Rough figures, taken from calculations and perturbed at random.

Approximate r2SCAN+rVV10 with HSE06 band edges predicts the E_v(Ba2NF) - E_v(SrMg2N2) for R-3m Ba2NF(0001) on P-3m1 SrMg2N2(0001) to be about 0.0 eV.
The entry for the I impurity in Pd at T = 600 K records the approximate DFT (r2SCAN) GB segregation free energy as about -0.87 eV.
The entry for diffusion of interstitial C in rhombohedral YOF (R-3m, No. 166, rhombohedral, -2 charge state) (remark: At the highest saddle the closed shell isn't the lowest electronic state) records the approximate hybrid DFT (HSE06) migration barrier in the (0 0 1) plane as 2.67 eV.
Entry for B in place of Al or Ga at the interface of AlN on GaN(0001) (0.71×10¹⁴ per cm²): approximate DFT (r2SCAN) bulk-to-interface segregation energy ΔE_seg (GaN bulk reference) = -0.01 eV.
